Properties predicted by machine learning for possibly hypothetical materials.

Within ML-DFT-r2SCAN, a (001)-oriented La2SnAu13 surface (space group #2) is found to have a NH3 adsorption energy (r2SCAN) of -0.90 eV.
A vacancy on the Sm sublattice in CsSmHgTe3 (space group #63) was studied in ML-DD-RSH-CAM (remark: further charges may be stable; 4f levels left out), where its (0/1-) acceptor level above the valence band equals 0.49 eV.